Machine-learning estimates for possibly hypothetical materials (not calculations).

PrHg(100) grown on Sn(100) | ML-r2SCAN+rVV10 (remark: this method failed a lab check) | work of separation: 2.2 J/m²
iron chromium oxide FeCrO2 (R-3m, rhombohedral), diffusion of interstitial O, path: the easiest | ML-r2SCAN+U on a learned potential's paths | migration barrier: 0.8 eV
single-layer MoS2 contacted by Tl(10-10) | ML-r2SCAN+rVV10 with HSE06 band edges (remark: this method failed a lab check) | electron barrier: 0.2 eV
Rb2Si2O5 (P21/c, monoclinic) | ML-r2SCAN meta-GGA | estimated band gap: 4.9 eV
Ba-Rh-Pd-Cu compound Ba6RhPd2Cu (R3, rhombohedral) | ML-r2SCAN meta-GGA | bulk modulus: 21 GPa
barium germanide Ba5Ge6 (Cmmm, orthorhombic), diffusion of interstitial Ge, path: the easiest | ML-r2SCAN on a learned potential's paths | migration barrier: 0.6 eV
potassium beryllium arsenide KBeAs (P63/mmc, hexagonal) | ML-r2SCAN+rVV10 | mean lattice thermal conductivity with one isotope of each element at 300 K by the Boltzmann equation in r2SCAN: 13 W/(m K)
Zr54Os17 (Immm) | ML-r2SCAN meta-GGA | energy of formation: -0.3 eV per atom
MgNiBi (F-43m) | ML-r2SCAN meta-GGA | estimated band gap: 0.0 eV
lanthanum protactinium aluminum sulfide LaPaAl14S25 (C2/c, monoclinic) | ML-r2SCAN+rVV10 | mean lattice thermal conductivity with one isotope of each element at 300 K by the Boltzmann equation in r2SCAN: 1.9 W/(m K)
amorphous Se69Ge19Co12 oxide | ML-r2SCAN meta-GGA (remark: a learned potential made the glass) | static dielectric constant: 9
In3Rh deposited on a-SiO2 | ML-r2SCAN meta-GGA (remark: a learned potential made the glass) | unrelaxed work of separation: 0.0 J/m²
film of Rh2P on O-terminated diamond(111) | ML-r2SCAN meta-GGA | interface energy: -2.6 J/m²
Rh (Fm-3m, cubic), dilute In impurity | ML-r2SCAN meta-GGA | heat of solution from its element: -0.4 eV
SnTeO4 (Pnna, orthorhombic), single Sn ↔ Te site swap, charge: 0 | ML-r2SCAN meta-GGA | energy to exchange two nearby atoms: 2.5 eV
RuIn3(001) covered by Nb21S8(110) | ML-r2SCAN+rVV10 with HSE06 band edges (remark: this method failed a lab check) | electron barrier: 0.3 eV